Estimates, from a fitted model

For each compound: ML-estimated refractive index; ML-estimated polycrystalline bulk modulus [gigapascals]; ML-estimated formation enthalpy [eV/at.]; ML-estimated E_g [eV]; ML-estimated Debye θ [kelvin]
NiClF: 1.8 41 -1.6 4.1 300
YMgFeO4: 2.0 160 -2.9 2.2 570
Mn0.8284Fe0.0436Ca0.983Pb0.147C2O6: 1.7 90 -2.1 4.0 470
Na2.07Li0.93MgC2ClO6: 1.5 48 -2.1 6.2 430
ScBr2.4Cl0.6: 1.9 16 -2.1 4.0 170
Ba3(AsSe4)2: 2.6 30 -1.2 1.6 190
AgH4AuBr4O2: 2.1 15 -0.54 2.0 140
PtSe2Br6: 2.6 12 -0.30 1.8 120
CuH4Sr2(IO2)2: 1.8 35 -1.7 2.7 240
NaY(MoO4)2: 2.0 90 -2.5 3.9 370
Ca0.38Sr0.31Ba0.31I0.3F1.7: 1.6 49 -3.8 6.3 270
RbNaV2O6: 1.8 31 -2.4 3.0 310
RbBSi2O6 (P2_12_12_1, no. 19): 1.6 63 -2.9 7.4 530
GdCl2.2Br0.8: 1.9 35 -2.5 5.1 200
Nb0.53Ta0.47BO4: 2.2 280 -2.9 4.5 730
Rb9CaTl4F21: 1.5 31 -2.6 4.7 200